Estimates for ideal, clean interfaces

Compound  Method  Remark  Separation work [J m⁻²]
hexagonal K3Sb(0001) on top of tetragonal BaTe2(101)  surrogate r²SCAN+rVV10  -  0.8
Pnma Pt3Ge2(001) on Pbam Y4C5(010)  surrogate r²SCAN+rVV10  -  2.3
hexagonal YGa2(10-11) on top of orthorhombic KCuO2(010)  surrogate r²SCAN+rVV10  this method failed a lab check: work of separation  0.4
rhombohedral Bi(01-15) on top of hexagonal Ti2InN(0001)  surrogate r²SCAN+rVV10  -  2.4